Approximate values: calculated results with some random noise added.

According to approximate HSE06 hybrid DFT, the E_b (neutral pair from neutral constituents, energy cost of separating the pair) for a Ga–Ti defect pair (Ga_In–Ti_In) in bixbyite indium oxide equals 0.09 eV.
Evaluating the E_b (neutral pair from neutral constituents, energy cost of separating the pair) for a Ga–K defect pair (Ga_Sn–K_Sn) in alpha-tin monoxide with approximate HSE06 hybrid DFT gives about 0.30 eV.
Property: E_b (neutral pair from neutral constituents, energy cost of separating the pair); system: a Ca–N defect pair (Ca_Hf–N_O) in monoclinic hafnium oxide (P21/c) (remark: the host may rearrange around Ca_Hf(0)); approximate HSE06 hybrid DFT value: 3.0 eV.
Approximate HSE06 hybrid DFT E_b (neutral pair from neutral constituents, energy cost of separating the pair) for a Mg–Mg defect pair (Mg_Ti–Mg_Ti) in rutile titanium dioxide (remark: sensitive to the host's soft mode; the host may rearrange around Mg_Ti–Mg_Ti(0)): 0.71 eV.
Evaluating the E_b (neutral pair from neutral constituents, energy cost of separating the pair) for a F–Ti defect pair (F_O–Ti_Hf) in zircon-type hafnium silicate with approximate HSE06 hybrid DFT gives about 3.37 eV.
In the approximate HSE06 hybrid DFT description of a La–Li defect pair (La_Hf–Li_i) in monoclinic hafnium oxide, the E_b (neutral pair from neutral constituents, energy cost of separating the pair) is about 5.52 eV.
